In place of calculations or measurements, all entries below give a machine-learned model's estimate of what the named method would yield. Some random noise has been added.

The predicted work of adhesion (energy per area to part the interface into relaxed surfaces, leaving the impurity where the energy is lower) for Au(111) on TaSi2(11-21) (C40 structure) with 1.4e15 F atoms per square centimetre trapped beneath the film (remark: not checked against measurements), using ML-r2SCAN, is 0.0 J/m².
We report the ML-HSE06 defect-pair binding energy (all species neutral, positive for attraction) for Ru substituting for Ge immediately neighbouring a vacancy on the Si sublattice in SiGe (F-43m) as 2.0 eV.
ML-r2SCAN+rVV10 predicts the relaxed separation work for the Pt(111)/Li2O(111) (antifluorite structure) stack with Cr impurities at 9.5e14 cm⁻² between the layers (remark: this method failed a lab check: a work of adhesion's change between two substrates) to be 1.8 J/m2.
What does ML-r2SCAN+rVV10 give for the relaxed work of adhesion of Ag(111) on rock salt-type SrO(001) with Ti at 1/4 monolayer coverage trapped beneath the film (remark: this method failed a lab check: a work of adhesion's change between two substrates)? 1.64 J/m2.
For the binding energy (separated minus paired, all defects neutral) of the 1NN complex of Cd on the Zn sublattice with the Si-on-Zn substitution in wurtzite ZnO, ML-HSE06 yields about 0.52 eV.
The value we adopt for the ML-HSE06 interstitial trapping energy (energy before capture minus energy after, neutral charge states throughout) of the Na_i defect attached to a vacant site bordered by one Sn in substitutional positions in Si is about 1.5 eV.
For B-type pentoxide-type Ta2O5(100) covered first with 1.4e15 C atoms per square centimetre and then with Co(0001) (remark: not checked against measurements), the work of separation after relaxation expected from ML-r2SCAN is 0.4 J/m2.
For the neutral binding energy (referenced to the two isolated neutral defects, positive if pairing is favoured) for the 1NN complex of Li at a site normally held by Ge with substitutional Ni on the Ge site in Ge, the ML-HSE06 value is 1.1 eV.
Our ML-HSE06 estimate of the defect-defect binding energy for a pair of adjacent defects in monolayer WSe2 comprising an empty W lattice site and S on the Se sublattice (remark: all defects neutral) is about 0.4 eV.
The table lists the ML-r2SCAN segregation energy per dopant atom for an interface between ZrGe and Ge(001) containing a single Fe interstitial (remark: an idealized interface) as about -3.24 eV.
Here the interface segregation energy (lowest-energy interface site minus semiconductor bulk site) for Zn occupying one Si site at the junction of amorphous Lu0.8Ti0.2O1.6 and Si(001) (remark: an idealized interface; a learned potential made the glass) is given by ML-r2SCAN as 0.35 eV.
As for the defect formed when a single O vacancy captures Pd at an interstitial site in tetragonal SrTiO3, the pairing energy (isolated neutral defects minus neutral pair, positive if bound) with ML-HSE06 comes out at 2.4 eV.
The value we adopt for the ML-r2SCAN segregation energy (dopant energy at the best interface site minus that inside the semiconductor) of the TiC (rock salt)/Ge(111) interface with Ga occupying one Ge site (remark: an idealized interface) is -0.67 eV.
Within the ML-r2SCAN+rVV10 approximation, the relaxed work of separation (cost per unit area of detaching the film, with the impurity on the more favourable face) for the interface between Al(001) and molybdenum disilicide-type MoSi2(001) containing H at 4.3 atoms per nm² (remark: this method has passed no lab check, and failed one on pairs that react) takes the value 2.2 J/m2.
This section concerns the interface between Ag(111) and B-ended aluminium diboride-type HfB2(0001) containing 6.7 atoms of C per square nanometre (remark: this method has passed no lab check, and failed one on pairs that react), whose film-substrate work of separation (including relaxation, with the impurity remaining on the surface where it is more stable) in ML-r2SCAN+rVV10 is 1.72 J/m2.
According to ML-r2SCAN+rVV10, the relaxed work of separation for Ta(110) on corundum-type Al2O3(11-20) with 9.8e14 C atoms per square centimetre where the two meet (remark: this method failed a lab check: a work of adhesion's change between two substrates) equals 2.2 J/m2.
Based on ML-HSE06, the pair dissociation energy (energy needed to split the neutral pair into isolated neutral defects) for the Cr-on-Si substitution with one Ru atom in an interstitial position as its nearest neighbour in SiGe, ordered as zinc blende (the real alloy is random) is estimated at 2.3 eV.
Note on Au occupying one Ge site and a single Ru interstitial in adjacent positions in the germanium lattice: pair dissociation energy (energy needed to split the neutral pair into isolated neutral defects) with ML-HSE06 is 1.3 eV.
